Crystal & Symmetry & System & Functional & Remark & Result \\
\hline
Rb2CaZnCl6 & Fm-3m & - & ML-r²SCAN+rVV10 & - & hole effective mass 1.9 mₑ \\
Ga$_{0.58}$Zr$_{0.42}$O$_{1.71}$ glass & - & - & ML-r²SCAN+rVV10 & a learned potential made the glass & mass density ρ$_m$ 5.3 g/cm³ \\
rhombohedral NaYS$_2$ & R-3m, rhombohedral & neutral S vacancy defect (VS), sulfur chemical potential at its upper limit & ML-r²SCAN+rVV10 & - & formation energy E$_f$ 5.2 eV \\
amorphous Ta22Te78 & - & - & ML-DFT-r2SCAN & a learned potential made the glass & static dielectric constant ε$_0$ 26 \\
ScIn3Ga6Sn & P4/nbm & - & ML-DFT-r2SCAN & - & plasma frequency 5.6 eV \\
monolayer HfSe2 on Td-WTe2 & - & - & ML-r²SCAN+rVV10 & - & rigid work of separation 0.3 J m-2 \\
Zr$_{0.8}$Be$_{0.2}$O$_{1.8}$ deposited on SiGe & - & - & ML-r²SCAN with hybrid band edges, after melting in r²SCAN & this method failed a lab check & CBO (Zr$_{0.8}$Be$_{0.2}$O$_{1.8}$ − SiGe) 1.7 eV \\
triclinic Ni$_7$Rh$_2$O$_{10}$ & P-1, triclinic & - & ML-r²SCAN+U & - & shear modulus of elasticity 92 GPa \\
amorphous Te90Sb10 oxide & - & - & ML-r²SCAN with HSE06's shift & a learned potential made the glass; this method failed a lab check & estimated Tauc optical gap 3.5 eV \\
KTaO3/Sr0.5Ca0.5SnO3 on KTaO3(001) & - & - & an ML model of a dielectric-dependent hybrid + spin-orbit coupling & this method failed a lab check & CBO (Sr$_{0.5}$Ca$_{0.5}$SnO$_3$ − KTaO$_3$) 0.4 eV \\
2L-V$_2$Te$_3$ & - & - & ML-r²SCAN+rVV10 & this method failed a lab check & separation work 0.34 J m-2 \\
monoclinic Sr$_2$MgAlN$_3$ & Cm, monoclinic & - & ML-DFT-r2SCAN & - & estimated band gap E$_g$ 2.1 eV \\